Properties predicted by machine learning for known or invented materials (not first-principles results).

* Cs3SnF5 (I4/mmm), at 300 K: ML-DFT (r2SCAN) isotopically pure lattice thermal conductivity 0.67 W/(m·K)
* ScGaSiO5 (P4mm), (001) surface: ML-DFT (r2SCAN) γ_surf 0.95 J/m2